Within ML-r2SCAN+rVV10 with HSE06 band edges, the NiSi$_{2}$(111)/PbI$_{2}$ monolayer contact (remark: this method failed a lab check) is found to have an n-type Schottky barrier of 0.23 eV.

Within ML-r2SCAN, a (010) slab of Ca$_{6}$Mg$_{3}$Bi$_{2}$Mo$_{3}$O$_{22}$ (Ama2, no. 40) is found to have a surface energy of 0.82 J m⁻².

the HfSiTe bilayer was studied in ML-r2SCAN+rVV10 (remark: this method failed a lab check), where its W$_{sep}$ equals 0.442 J m⁻².

Y$_{2}$Hf$_{4}$Ga$_{2}$HN (Pmma, no. 51) was studied in ML-r2SCAN, where its predicted E$_{gap}$ equals 0.00 eV.

Within an ML model of an optimally tuned hybrid with spin-orbit coupling, MoNbF$_{6}$ (R-3, no. 148) is found to have a predicted E$_{gap}$ of 3.57 eV.

Within ML-r2SCAN and r2SCAN+rVV10, CsTmZnSe$_{3}$ (Cmcm, no. 63) is found to have a high-frequency dielectric constant of 5.05.

Ga migration by the interstitial mechanism in Ru2Ga3 (Immm) (path: the easiest) was studied in ML-r2SCAN on a learned potential's paths, where its barrier height for migration equals 0.45 eV.

Within ML-r2SCAN, K10Be4O9 (P-4m2) is found to have a bulk modulus of 41.6 GPa.